Estimated by a model fitted to DFT

Compound; Symmetry; System; Method; Remark; Result
cubic diamond (C); -; complex of O substituting for C and an extra, interstitial Li atom; ML-predicted HSE06; -; charge-conserving binding energy for O_C(+1) + Li_i(+1) → O_C–Li_i(+2) 0.23 eV
α-quartz SiO2; -; vacancy-assisted Br on O sites (with V_O), q = +1; surrogate HSE06; -; migration barrier 4.89 eV
Al2O3; -; Sb_int, q = +3, θ-phase; estimated r2SCAN; -; hopping barrier for long-range diffusion 1.36 eV
wurtzite GaN; P63mc; extra N atom between lattice sites directly beside Hf at a site normally held by Ga; surrogate HSE06; shallow levels aren't counted; energy of the +2/+1 transition above the valence band top 0.93 eV